Estimates, from a fitted model

Columns: ML-estimated c-axis length [angstroms]; ML-estimated linear thermal expansion coefficient [10⁻⁶/K]; ML-estimated enthalpy of formation [eV/at.]; ML-estimated room-temperature thermal conductivity [W/(m K)]; ML-estimated highest zone-center phonon frequency [meV]
MnAs2Ge [I-42d, #122] | 10.42, 6.9, -0.18, 7.0, 34
La4Nd [P63/mmc, #194] | 14.54, 8.6, -0.05, 10.0, 15
MnHCl [P4/nmm, #129] | 7.93, 18.8, -0.91, 3.58, 130
VSbSe [P4/nmm, #129] | 6.61, 12.8, -0.53, 2.77, 36
K0.7905Cu0.1395Mo3Se3 [P63/m] | 5.75, 21.7, -0.70, 1.66, 41
KIr2S3 [R-3m, #166] | 13.29, 14.6, -0.67, 7.3, 47
Pr5Bi3Br [P63/mcm] | 6.76, 15.3, -1.22, 2.51, 19
DyV2 [I4/mmm] | 7.94, 7.7, 0.04, 8.8, 33